Rough figures, taken from calculations and perturbed at random.

Based on approximate HSE06 (Ansatz, unrelaxed), the electron SBH shift for In_i in the a-Ti0.50(Si,Ge)0.50 layer of a contact to Si0.5Ge0.5 (site 3, coordination 4 Ti + 3 Ge + 3 Si, sample 17) is estimated at 0.01 eV.
The approximate r2SCAN (VASP, relaxed) value of the electron SBH shift for Ga substituting for Si on the film side of the interface between Si and amorphous Ti0.50Si0.50 (sample 3, site 1, coordinated by 4 Ti and 3 Si) is 0.1 eV.
The approximate HSE06 (Ansatz, unrelaxed, spin orbit: False) data give the electron SBH shift for Sn for Si in plane 1 (site 1, with 3 Ti and 3 Si as neighbours) at a contact of amorphous Ti0.50Si0.50 on Si, sample 11 as -0.08 eV.
The approximate r2SCAN (VASP, relaxed) prediction for the electron SBH shift of substitutional Se on Si site 1 (1 Ge and 3 Si neighbors) in layer 3 of the a-Ti0.33(Si,Ge)0.67/Si0.5Ge0.5 interface (sample 3) is -0.65 eV.
For substitutional Sb on Si site 1 (3 Ge and 1 Si neighbors) in layer 2 of the a-Ti0.50(Si,Ge)0.50/Si0.5Ge0.5 interface (sample 11), approximate r2SCAN (VASP, relaxed, spin orbit: False) gives the electron SBH shift as about -0.8 eV.
Estimated electron SBH shift for the As-for-Si substitution at plane 4, site 1 (4-fold coordinated by Si) in a-Ti0.50Si0.50-on-Si contact sample 11 (approximate r2SCAN (VASP, relaxed)): -0.3 eV.
Result for the Se-doped a-Ti0.50Si0.50/Si contact (wide sample 1, dopant on Si site 1 in the film, next to 4 Ti + 3 Si), approximate r2SCAN (VASP, unrelaxed) level, electron SBH shift: -0.09 eV.
At the approximate r2SCAN (VASP, unrelaxed, k points: 4) level, the electron SBH shift for As substituting for Si on the film side of the interface between Si and amorphous Ti0.50Si0.50 (sample 6, site 13, coordinated by 6 Ti and 2 Si) is 0.0 eV.
